| compound | space group | system | theory | remark | result |
|---|---|---|---|---|---|
| C40-structured TaSi2(0001)/La(111) interface | - | - | ML-r2SCAN+rVV10 | this method failed a lab check | interface separation energy 2.96 J/m^2 |
| a-Al0.44Hf0.34Si0.22O1.78 | - | - | ML-r2SCAN+rVV10 | a learned potential made the glass | formation energy -3.32 eV/atom |
| monoclinic ZnBa2Si2O7 | C2/c, no. 15 | point defect K_Ba, at the chemical potential limit most favorable to the defect | ML-r2SCAN with HSE06 band edges | further charges may be stable | formation energy (E_F = E_g/2) -0.22 eV |
| tetragonal BeLiN | P4/nmm, no. 129 | - | ML-r2SCAN meta-GGA | - | average electron effective mass 0.52 m_0 |
| triclinic Hf7Al15BeAsO40 | P1, no. 1 | - | ML-r2SCAN+rVV10 | - | modulus of rigidity 125 GPa |
| ZnS0.375Se0.25Te0.375/In0.125Ga0.875As0.5Sb0.5 interface, coherently strained to (001)-oriented GaAs | - | - | ML-HSE06 + spin-orbit coupling | this method failed a lab check | conduction band offset E_c(In0.125Ga0.875As0.5Sb0.5) − E_c(ZnS0.375Se0.25Te0.375) -0.22 eV |
| cubic PtScLi(211) | F-43m, no. 216 | - | an ML model of the study of adsorption in HSE06+D4 (starting from r2SCAN's structures) | - | ΔE_ads of H (HSE06-D4) -0.92 eV |
| hexagonal Ti4AuN2S | P-6m2, no. 187 | - | ML-r2SCAN meta-GGA | - | plasma frequency ω_p 3.40 eV |